formula & symmetry & case & theory & remark & result \\
\hline
a-ZrO2 covered by crystalline W3MgC4 & - & - & ML-DFT (r2SCAN) & a learned potential made the glass & unrelaxed work of separation 1.90 J/m² \\
CaYNi2Al4 & Amm2 & - & ML-DFT (r2SCAN) & - & estimated band gap 0.00 eV \\
Pr8Y6Ga3Co9 & P2 & - & ML-DFT (r2SCAN) & - & bulk modulus 56 GPa \\
C6H8ClNO & I-4 & - & ML-DFT (r2SCAN) & - & static permittivity 4.00 \\
Ga4SnAs2Se(102) & I-42m & - & ML-DFT (r2SCAN) & - & ionization energy 5.02 eV \\
Sr3Al2O6 & C2/c & - & ML-GW (G0W0 from r2SCAN) & - & estimated band gap 6.16 eV \\
Sr4BiPO & I4mm & - & ML-r2SCAN+rVV10 & - & mean electron mass 0.28 m_e \\
Rh2P & Pnma & neutral P vacancy, P-rich & ML-DFT (r2SCAN) & - & defect formation energy 3.50 eV \\
amorphous Ga54Zn33Ta13 oxide & - & - & ML-DFT (r2SCAN) & a learned potential made the glass & static dielectric constant 13.1 \\
In0.125Al0.1875Ga0.6875As0.5Sb0.5/indium phosphide interface (substrate: InAs(001)) & - & - & ML-HSE06 with spin–orbit coupling & this method failed a lab check & electron barrier from the first layer into the second -0.15 eV \\
MgZnCd2Te4 & Imm2 & lithium substitutional on magnesium & ML-DD-RSH-CAM & further charges may be stable & transition level above valence band (0/-1) 0.13 eV \\
chromium tribromide (0001)/titanium dioxide (101) [I4_1/amd] stack, fit 3 & - & - & ML-r2SCAN+rVV10 with HSE06 band edges & - & valence offset (film less substrate) 1.08 eV \\
Y3GdO6 & R-3 & hydrogen interstitial defect, growth conditions giving the lowest defect formation energy & ML-r2SCAN with HSE06 band edges & further charges may be stable & formation energy with Fermi level in mid gap 1.08 eV \\
ErAu2 on β-Ga2O3(001) & - & - & ML-r2SCAN with HSE06 band edges & this method failed a lab check; 4f levels left out & electron barrier -0.09 eV \\
Ta2NbHf2Mo4 & C2/m & - & ML-DFT (r2SCAN) & - & energy of formation -0.10 eV/atom \\
NbBi2Te2W & C2/m & - & ML-DFT (r2SCAN) & - & mean linear thermal expansion at 300 K 11.3 ppm/K \\
YZnAl(10-12) & P6_3/mmc & - & ML-DFT (r2SCAN) & - & surface energy 1.21 J/m2 \\
a-SiO2 covered by crystalline NbRe & - & - & ML-DFT (r2SCAN) & a learned potential made the glass & unrelaxed work of separation 2.26 J/m² \\
AuAsTe4 & C2/m & Te/Au site exchange, charge: 0 & ML-DFT (r2SCAN) & - & energy to exchange two nearby atoms 0.34 eV \\
OsAs2(010)/molybdenum diselenide (0001) & - & - & ML-r2SCAN+rVV10 & this method failed a lab check & work of separation 0.37 J/m² \\
InP/In0.375Ga0.625As0.3125P0.6875 on In0.875Al0.125As(001) & - & - & ML-HSE06 with spin–orbit coupling & this method failed a lab check & electron barrier from the first layer into the second -0.03 eV \\
Dy4Sc9In2Pt3 & R3 & - & ML-DFT (r2SCAN) & - & energy of formation -0.66 eV/atom \\
Sr3VO3F5 & R-3m & - & ML-DFT (r2SCAN) & - & mean electron mass 10.1 m_e \\
Nb4O5(100)/CuBS2(110) & - & - & ML-r2SCAN+rVV10 & this method failed a lab check & work of separation 2.06 J/m² \\